- InxGa1−xN (x = 0.1875)/Mg0.375Cd0.0625Zn0.5625O heterojunction, pseudomorphic on GaN(0001): ML-HSE06 with spin–orbit coupling (remark: this method failed a lab check) conduction band offset ΔEc (positive if lower in the first layer) 0.50 eV
- AlAs1−xSbx (x = 0.875)/HgxCd1−xS (x = 0.625) heterojunction, pseudomorphic on InAs(001): ML-HSE06 with spin–orbit coupling (remark: this method failed a lab check) conduction band offset ΔEc (positive if lower in the first layer) -1.54 eV
- ZnS1−xSex (x = 0.125)/ZnS heterojunction, pseudomorphic on ZnS0.5Se0.5(001): ML-HSE06 with spin–orbit coupling (remark: this method failed a lab check) conduction band offset ΔEc (positive if lower in the first layer) 0.03 eV
- GaAs1−xSbx (x = 0.4375)/In0.0625Al0.9375As0.5Sb0.5 heterojunction, pseudomorphic on InAs0.4375P0.5625(110): ML-HSE06 with spin–orbit coupling (remark: this method failed a lab check) conduction band offset ΔEc (positive if lower in the first layer) 0.75 eV
- Si1−xGex (x = 0.9375)/Si1−xGex (x = 0.28125) heterojunction, pseudomorphic on Si0.25Ge0.75(001): ML-HSE06 with spin–orbit coupling (remark: this method failed a lab check) conduction band offset ΔEc (positive if lower in the first layer) -0.52 eV
- In0.375Ga0.625As0.3125Sb0.6875/AlxGa1−xP (x = 0.25) heterojunction, pseudomorphic on In0.75Al0.25As(001): ML-HSE06 with spin–orbit coupling (remark: this method failed a lab check) conduction band offset ΔEc (positive if lower in the first layer) -0.09 eV
- Al0.875Ga0.125As0.3125Sb0.6875/InP on ZnS0.5Te0.5(001): ML-HSE06 with spin–orbit coupling (remark: this method failed a lab check) conduction band offset ΔEc (positive if lower in the first layer) -0.40 eV
- InxAl1−xAs (x = 0.375)/Si0.6875Ge0.1875Sn0.125 heterojunction, pseudomorphic on Si0.5Ge0.5(001): ML-HSE06 with spin–orbit coupling (remark: this method failed a lab check) conduction band offset ΔEc (positive if lower in the first layer) -0.27 eV
- Si1−xGex (x = 0.28125)/Si heterojunction, pseudomorphic on Ge(110): ML-HSE06 with spin–orbit coupling (remark: this method failed a lab check) conduction band offset ΔEc (positive if lower in the first layer) -0.16 eV
- In0.25Ga0.75As0.75Sb0.25/InxAl1−xAs (x = 0.5625) heterojunction, pseudomorphic on InP(001): ML-HSE06 with spin–orbit coupling (remark: this method failed a lab check) conduction band offset ΔEc (positive if lower in the first layer) 0.26 eV
- GaAs1−xPx (x = 0.375)/Al0.5625Ga0.4375As0.8125P0.1875 heterojunction, pseudomorphic on GaSb(110): ML-HSE06 with spin–orbit coupling (remark: this method failed a lab check) conduction band offset ΔEc (positive if lower in the first layer) 0.46 eV
- InxAl1−xAs (x = 0.0625)/In0.8125Al0.1875As0.75P0.25 heterojunction, pseudomorphic on GaAs(001): ML-HSE06 with spin–orbit coupling (remark: this method failed a lab check) conduction band offset ΔEc (positive if lower in the first layer) -0.38 eV
- InxGa1−xAs (x = 0.6875)/InxAl1−xP (x = 0.8125) heterojunction, pseudomorphic on In0.25Ga0.75As(001): ML-HSE06 with spin–orbit coupling (remark: this method failed a lab check) conduction band offset ΔEc (positive if lower in the first layer) 0.66 eV
- Si1−xGex (x = 0.96875)/GaAs heterojunction, pseudomorphic on AlP(001): ML-HSE06 with spin–orbit coupling (remark: this method failed a lab check) conduction band offset ΔEc (positive if lower in the first layer) 0.10 eV
- In0.125Ga0.875As0.6875Sb0.3125/In0.4375Al0.3125Ga0.25P heterojunction, pseudomorphic on GaAs(110): ML-HSE06 with spin–orbit coupling (remark: this method failed a lab check) conduction band offset ΔEc (positive if lower in the first layer) 0.26 eV
- Ge/Si1−xGex (x = 0.15625) heterojunction, pseudomorphic on GaAs(110): ML-HSE06 with spin–orbit coupling (remark: this method failed a lab check) conduction band offset ΔEc (positive if lower in the first layer) -0.36 eV
- In0.125Al0.6875Ga0.1875N/Al0.1875Ga0.8125N on GaN(0001): ML-HSE06 with spin–orbit coupling (remark: this method failed a lab check) conduction band offset ΔEc (positive if lower in the first layer) -0.19 eV
- In0.875Al0.125P/In0.5Al0.5As0.75P0.25 on InP(001): ML-HSE06 with spin–orbit coupling (remark: this method failed a lab check) conduction band offset ΔEc (positive if lower in the first layer) 0.17 eV
- Ge1−xSnx (x = 0.0625)/Si heterojunction, pseudomorphic on AlAs(001): ML-HSE06 with spin–orbit coupling (remark: this method failed a lab check) conduction band offset ΔEc (positive if lower in the first layer) -0.62 eV
- GaAs1−xPx (x = 0.5625)/InxAl1−xAs (x = 0.4375) heterojunction, pseudomorphic on AlAs(001): ML-HSE06 with spin–orbit coupling (remark: this method failed a lab check) conduction band offset ΔEc (positive if lower in the first layer) -0.04 eV
- InxAl1−xAs (x = 0.25)/In0.8125Ga0.1875As0.5P0.5 heterojunction, pseudomorphic on In0.25Al0.75As(001): ML-HSE06 with spin–orbit coupling (remark: this method failed a lab check) conduction band offset ΔEc (positive if lower in the first layer) -0.71 eV
- InAs/In0.625Al0.125Ga0.25As heterojunction, pseudomorphic on InP(001): ML-HSE06 with spin–orbit coupling (remark: this method failed a lab check) conduction band offset ΔEc (positive if lower in the first layer) 0.24 eV
- In0.3125Ga0.6875As0.0625Sb0.9375/In0.6875Ga0.3125As0.75Sb0.25 heterojunction, pseudomorphic on GaSb(110): ML-HSE06 with spin–orbit coupling (remark: this method failed a lab check) conduction band offset ΔEc (positive if lower in the first layer) -0.71 eV
- AlP0.1875Sb0.8125/Al0.625Ga0.375As0.125Sb0.875 on AlSb(001): ML-HSE06 with spin–orbit coupling (remark: this method failed a lab check) conduction band offset ΔEc (positive if lower in the first layer) 0.20 eV